{"formula": "fcc Co(111) with a TiW(110) [bcc (110)] overlayer, coincidence cell 2", "xc": "ML-r²SCAN+rVV10", "remark": "this method failed a lab check", "work of separation (WoS) [J/m2]": 5.24}
{"formula": "amorphous Ge34As14S52", "xc": "ML-HSE06 hybrid DFT", "remark": "a learned potential made the glass", "estimated band gap Eg excluding band-tail states [eV]": 2.35}